Machine-learning estimates, not calculations

At the ML-r²SCAN+rVV10 level, P21/c Pt5Se4(001) on P4/mcc TaTe4(110) shows a separation work of 0.56 J/m2.
According to ML-r²SCAN+rVV10, Zr₂Ni(101) [I4/mcm]/Y₂C(0001) [R3̄m] has a separation work of 2.31 J/m2.
According to ML-r²SCAN+rVV10, RuAl(100) [Pm3̄m]/MgF₂(110) [P4₂/mnm] (remark: this method failed a lab check: work of separation) has a separation work of 0.83 J/m2.
According to ML-r²SCAN+rVV10, Mo₃B₂(100) [P4/mbm]/YSb(100) [Fm3̄m] has a separation work of 2.76 J/m2.